Similarly, the ML-estimated formation enthalpy of Cr2 F9 Hg3 is -2.3 eV/at..

Similarly, the ML-estimated formation enthalpy of holmium(II) oxide is -3.1 eV/at..

Similarly, the ML-estimated formation enthalpy of Ba3Sb6AlIn3 is -0.77 eV/at..

Similarly, the ML-estimated formation enthalpy of Mn1 Rb1 is 0.05 eV/at..

Similarly, the ML-estimated formation enthalpy of Mg1 Si1 Ti2 is -0.44 eV/at..

Similarly, the ML-estimated formation enthalpy of Br6 In1 Nd1 is -1.7 eV/at..

Similarly, the ML-estimated formation enthalpy of ZrPb is -0.49 eV/at..

Similarly, the ML-estimated formation enthalpy of Cd3 S4 is -0.61 eV/at..

Similarly, the ML-estimated formation enthalpy of Br2 Ca1 Li2 O7 is -1.2 eV/at..

Similarly, the ML-estimated formation enthalpy of Mo2 Sr3 is 0.14 eV/at..